Compound	Space group	Functional	LSPR quality factor −ε′/ε″ (λ = 633 nm)
MgAg₃Ga₂	C2/m, no. 12	ML-DFT (r2SCAN)	0.83
In₄SnSb	F-43m, no. 216	ML-DFT (r2SCAN)	1.53
Mg5AgPd	C2/c	ML-DFT (r2SCAN)	1.34
Sc₆Al₇Zn₄Pd₇	R-3m, no. 166	ML-DFT (r2SCAN)	0.29